Tm2CuB4O10 in P21/c by ML-HSE06 => electronic dielectric constant 3.46
orthorhombic KBa<sub>5</sub>SiAsO<sub>2</sub> in Pmc2<sub>1</sub> by ML-HSE06 => predicted band-gap energy 0.57 eV
orthorhombic La<sub>6</sub>CoSn<sub>2</sub> in Amm2 by ML-r2SCAN => elastic shear modulus 20.2 GPa
a-Si<sub>65</sub>H<sub>35</sub> (at.%, ρ = 2.322 g/cm³) by ML-r2SCAN+rVV10 (remark: a learned potential made the glass) => formation energy per atom 0.25 eV per atom